Predictions of a model fitted to DFT

ML-r2SCAN with HSE06 band edges predicts that oxygen incorporated on the nitrogen sublattice in Rb4Co2W2N7 [#2] (remark: further charges may be stable) has a (-1/0) acceptor level above the valence band of 1.8 eV.
ML-r2SCAN with HSE06 band edges predicts that K on Ba's site in BaZn2Si3O9 [P-1] (remark: further charges may be stable) has a (-1/0) acceptor level above the valence band of 1.5 eV.
ML-r2SCAN with HSE06 band edges predicts that interstitial Sb in ZnGeSb2 [Pna21] (remark: further charges may be stable) has a (-1/0) acceptor level above the valence band of 0.3 eV.
ML-r2SCAN with HSE06 band edges predicts that tellurium incorporated on the antimony sublattice in La3SbO7 [#2] (remark: further charges may be stable) has a (-1/0) acceptor level above the valence band of 3.2 eV.
ML-r2SCAN with HSE06 band edges gives selenium incorporated on the arsenic sublattice in BeZnGe2As4 [#82] (remark: further charges may be stable) a (-1/0) acceptor level above the valence band of 1.2 eV.
ML-HSE06 gives N on O's site in Ca2SnO4 [Pbam] (remark: further charges may be stable) a (-1/0) acceptor level above the valence band of 2.4 eV.
ML-HSE06 gives the aluminum vacancy in cadmium thioaluminate [#82] (remark: further charges may be stable) a (-1/0) acceptor level above the valence band of 1.7 eV.
ML-HSE06 gives tin incorporated on the indium sublattice in strontium indium sulfide [#70] (remark: further charges may be stable) a (-1/0) acceptor level above the valence band of 2.5 eV.
ML-r2SCAN+rVV10 with HSE06 band edges predicts that nitrogen incorporated on the sulfur sublattice in niobium trisulfide [#14] (remark: further charges may be stable) has a (-1/0) acceptor level above the valence band of 0.9 eV.
ML-HSE06 gives K on Cs's site in CsTlGa2S4 [C2/c] (remark: further charges may be stable) a (-1/0) acceptor level above the valence band of 2.9 eV.
ML-DD-RSH-CAM gives gallium incorporated on the silicon sublattice in YSiF7 [#14] (remark: further charges may be stable) a (-1/0) acceptor level above the valence band of 4.1 eV.
ML-r2SCAN with HSE06 band edges gives zirconium incorporated on the aluminum sublattice in AgZn2AlO4 [#121] (remark: further charges may be stable) a (-1/0) acceptor level above the valence band of 2.5 eV.
ML-HSE06 gives vanadium incorporated on the molybdenum sublattice in ordered MoTe0.5Se1.5 [#11] (remark: further charges may be stable) a (-1/0) acceptor level above the valence band of 0.2 eV.
ML-r2SCAN+rVV10 with HSE06 band edges gives a selenium antisite on the silver site in Ag4HfSe4 [#121] (remark: further charges may be stable) a (-1/0) acceptor level above the valence band of 0.9 eV.
ML-HSE06 gives Ba vacancy in Ba2ZnBiP [P21/m] (remark: further charges may be stable) a (-1/0) acceptor level above the valence band of 0.0 eV.
ML-r2SCAN with HSE06 band edges predicts that Li on Mg's site in MgAl2O4 [Pnma] (remark: further charges may be stable) has a (-1/0) acceptor level above the valence band of 1.3 eV.